Estimated by a model fitted to DFT

When P6222 NbSi2(0001) on P63/mmc BN(0001) is calculated with ML-r2SCAN+rVV10 (remark: this method failed a lab check: work of separation), the interfacial work of separation is 0.47 J m-2.

When P63/mmc Ti2GaC(0001) on top of Pnma PtGe(011) is calculated with ML-r2SCAN+rVV10, the interfacial work of separation is 3.78 J m-2.